BiZr8Te4 in I4/m by ML-r²SCAN+rVV10 → shear modulus 36.6 GPa
Cs2Sr6H10SeI4 in R3 by ML-r²SCAN+rVV10 → shear modulus 13.4 GPa